Rough figures, taken from calculations and perturbed at random

ZnO, Sn-Al pair (Sn$_{Zn}$–Al$_{Zn}$) | approximate HSE06 | E$_b$ for Al$_{Zn}^{•}$ + Sn$_{Zn}^{••}$ ⇌ (Al$_{Zn}$-Sn$_{Zn}$)$^{•••}$ (energy cost of separating the pair): -0.8 eV
β-Ga$_2$O$_3$ (C2/m), Mg-C pair (Mg$_{Ga}$–C$_{O}$) | approximate HSE06 | E$_b$ for C$_{O}^{•••}$ + Mg$_{Ga}$′ ⇌ (C$_{O}$-Mg$_{Ga}$)$^{••}$ (energy cost of separating the pair): 1.37 eV
MgO, Li-Li pair (Li$_{Mg}$–Li$_{Mg}$) | approximate HSE06 | E$_b$ for Li$_{Mg}^{×}$ + Li$_{Mg}^{×}$ ⇌ (Li$_{Mg}$-Li$_{Mg}$)$^{×}$ (energy cost of separating the pair): 0.52 eV
m-ZrO$_2$, Ti-La pair (Ti$_{Zr}$–La$_{Zr}$) | approximate HSE06 | E$_b$ for La$_{Zr}$′ + Ti$_{Zr}^{×}$ ⇌ (La$_{Zr}$-Ti$_{Zr}$)′ (energy cost of separating the pair): 0.44 eV
monoclinic HfO$_2$, Zr-Ti pair (Zr$_{Hf}$–Ti$_{Hf}$) | approximate HSE06 | E$_b$ for Ti$_{Hf}$′′ + Zr$_{Hf}^{×}$ ⇌ (Ti$_{Hf}$-Zr$_{Hf}$)′′ (energy cost of separating the pair): 0.17 eV
alpha-quartz SiO$_2$ (P3$_2$21), K-Al pair (K$_{i}$–Al$_{Si}$) | approximate HSE06 | E$_b$ for neutral defects (energy cost of separating the pair): 6.98 eV
HfZrO4 (Pc), La on Zr's site next to Y on Hf's site, an ordered alloy | approximate HSE06 (remark: the host may rearrange around La_Zr–Y_Hf(+1); the host may rearrange around La_Zr(+1)) | E$_b$ for La$_{Zr}^{•}$ + Y$_{Hf}^{×}$ ⇌ (La$_{Zr}$-Y$_{Hf}$)$^{•}$ (energy cost of separating the pair): 0.51 eV
zinc-blende Si$_{0.5}$Ge$_{0.5}$ (F-43m), vacancy-B pair (V$_{Si}$–B$_{Si}$), ordered alloy | approximate HSE06 (remark: B_Si–v_Si can rearrange into a lower defect; B_Si(-1) can rearrange into a lower defect) | E$_b$ for B$_{Si}$′ + V$_{Si}^{×}$ ⇌ (B$_{Si}$-V$_{Si}$)′ (energy cost of separating the pair): 0.3 eV
4H-SiC, P-F pair (P$_{C}$–F$_{C}$) | approximate HSE06 (remark: F_C–P_C(+4) may not be converged) | E$_b$ for F$_{C}^{•••}$ + P$_{C}^{•}$ ⇌ (F$_{C}$-P$_{C}$)$^{••••}$ (energy cost of separating the pair): -1.05 eV
hexagonal La$_2$O$_3$ (P-3m1), Y-Y pair (Y$_{La}$–Y$_{La}$) | approximate HSE06 | E$_b$ for Y$_{La}^{×}$ + Y$_{La}^{×}$ ⇌ (Y$_{La}$-Y$_{La}$)$^{×}$ (energy cost of separating the pair): 0.28 eV
Si, Zn–vacancy pair (V$_{Si}$–Zn$_{Si}$) | approximate HSE06 | E$_b$ for Zn$_{Si}$′′ + V$_{Si}^{×}$ ⇌ (Zn$_{Si}$-V$_{Si}$)′′ (energy cost of separating the pair): 1.58 eV
BN (F-43m), O-C pair (O$_{N}$–C$_{B}$) | approximate HSE06 | E$_b$ for C$_{B}^{•}$ + O$_{N}^{•}$ ⇌ (C$_{B}$-O$_{N}$)$^{••}$ (energy cost of separating the pair): -1.64 eV
ZrSiO4 (I41/amd), vacancy of Zr next to interstitial H | approximate HSE06 | E$_b$ for V$_{Zr}$′′ + H$_{i}^{•}$ ⇌ (V$_{Zr}$-H$_{i}$)′ (energy cost of separating the pair): 2.92 eV
wurtzite GaN (P63mc), Mg on Ga's site next to O on N's site | approximate HSE06 | E$_b$ for neutral defects (energy cost of separating the pair): 4.16 eV
bixbyite In$_2$O$_3$, F-Mo pair (F$_{i}$–Mo$_{In}$) | approximate HSE06 (remark: Mo_In–F_i(+2) is lower with its parts further apart; F_i(+1) can rearrange into a lower defect; F_i can rearrange into a lower defect) | E$_b$ for Fermi level at the host's own trapped hole's level (energy cost of separating the pair): 0.5 eV
bixbyite Y$_2$O$_3$, H-Si pair (H$_{i}$–Si$_{Y}$) | approximate HSE06 | E$_b$ for Fermi level in the middle of the gap (energy cost of separating the pair): 0.38 eV